Estimated by a model fitted to DFT

Q: What does ML-r2SCAN+rVV10 give for a film of Sn (101) on Nb3B2 (110)?
A: The work per unit area to separate the interface into two free surfaces is 3.31 J m-2.

Q: What does ML-r2SCAN+rVV10 give for a film of Ti3AlC (100) on Li2CeP2 (0001) (remark: this method failed a lab check: work of separation)?
A: The work per unit area to separate the interface into two free surfaces is 1.44 J m-2.

Task: estimate the ML-r2SCAN+rVV10 result for a film of GaSb (110) on TiNiSn (110).
Answer: work per unit area to separate the interface into two free surfaces 2.59 J m-2

Task: estimate the ML-r2SCAN+rVV10 result for a film of MnBi (10-10) on NiB (010).
Answer: work per unit area to separate the interface into two free surfaces 1.55 J m-2